Surrogate-model predictions

the NiSi(210)–Fe(110) interface was studied in estimated r2SCAN+rVV10 (remark: this method has passed no lab check, and failed one on pairs that react), where its work of separation equals 3.6 J/m^2.
monoclinic Ir₄Si₅(001) on rhombohedral InSe(0001) was studied in estimated r2SCAN+rVV10 (remark: this method failed a lab check: work of separation), where its work of separation equals 0.59 J/m^2.
cubic TbAs(100) on cubic Ag₃PO₄(100) was studied in estimated r2SCAN+rVV10 (remark: this method failed a lab check: work of separation), where its work of separation equals 1.7 J/m^2.
Within estimated r2SCAN+rVV10, cubic CoSi₂(111) on hexagonal Sr₃GaN₃(0001) (remark: this method failed a lab check: work of separation) is found to have a work of separation of 2.02 J/m^2.
rhombohedral RbIO₃(11-20) on monoclinic Ga₂O₃(100) was studied in estimated r2SCAN+rVV10, where its work of separation equals 0.52 J/m^2.
Fm-3m Rh2P(100) on Pnnm RuSb2(010) was studied in estimated r2SCAN+rVV10 (remark: this method failed a lab check: work of separation), where its work of separation equals 3 J/m^2.
Within estimated r2SCAN+rVV10, cubic FeRh(110) on rhombohedral ZnTiO₃(10-14) (remark: this method failed a lab check: work of separation) is found to have a work of separation of 2 J/m^2.
orthorhombic CoGe₂(201) on hexagonal ZnO(11-20) was studied in estimated r2SCAN+rVV10 (remark: this method failed a lab check: work of separation), where its work of separation equals 1.21 J/m^2.
TiO₂(101) (I4₁/amd) on monoclinic ZrS₃(001) was studied in estimated r2SCAN+rVV10, where its work of separation equals 0.26 J/m^2.
Within estimated r2SCAN+rVV10, orthorhombic Hf₃AlN(001) on tetragonal Li₂CN₂(101) (remark: this method failed a lab check: work of separation) is found to have a work of separation of 1.02 J/m^2.
P63/mmc Ti3SiC2(0001) on Fddd TiSi2(001) was studied in estimated r2SCAN+rVV10, where its work of separation equals 4.18 J/m^2.
cubic LaMg₂(111) on rhombohedral PtCoO₂(01-12) was studied in estimated r2SCAN+rVV10, where its work of separation equals 3.24 J/m^2.
cubic Cu(100) on cubic Cs₂ZrCl₆(110) was studied in estimated r2SCAN+rVV10 (remark: this method failed a lab check: work of separation), where its work of separation equals 0.34 J/m^2.
Fm-3m KH(100) on P-43m Cu3VSe4(100) was studied in estimated r2SCAN+rVV10, where its work of separation equals 0.87 J/m^2.
Within estimated r2SCAN+rVV10, cubic FeCo(110) on hexagonal CrSb(10-10) is found to have a work of separation of 3.16 J/m^2.
Within estimated r2SCAN+rVV10, hexagonal TiSe(10-10) on rhombohedral Ga₂O₃(10-11) (remark: this method failed a lab check: work of separation) is found to have a work of separation of 1.23 J/m^2.
Within estimated r2SCAN+rVV10, rhombohedral RbErO₂(0001) on monoclinic ZnV₂O₆(10-1) is found to have a work of separation of 0.47 J/m^2.
tetragonal MoSi₂(001) on cubic Ca₄Al₆O₁₃(100) was studied in estimated r2SCAN+rVV10 (remark: this method failed a lab check: work of separation), where its work of separation equals 0.98 J/m^2.
trigonal Hf₂N₂S(01-11) on monoclinic MgMoO₄(110) was studied in estimated r2SCAN+rVV10, where its work of separation equals 0.86 J/m^2.
Within estimated r2SCAN+rVV10, orthorhombic InI(010) on orthorhombic ZnO₂H₂(001) is found to have a work of separation of 0.65 J/m^2.
hexagonal MoC(10-10) on cubic Cu₃Au(110) was studied in estimated r2SCAN+rVV10, where its work of separation equals 3.17 J/m^2.
P-3m1 TiTe2(0001) on Fm-3m Pt(100) was studied in estimated r2SCAN+rVV10, where its work of separation equals 1.79 J/m^2.
rhombohedral SrCeN₂(10-14) on cubic Y₂Ti₂O₇(100) was studied in estimated r2SCAN+rVV10, where its work of separation equals 1.28 J/m^2.
Within estimated r2SCAN+rVV10, the MoO₂(100)–Sc(0001) interface (remark: this method has passed no lab check, and failed one on pairs that react) is found to have a work of separation of 3.81 J/m^2.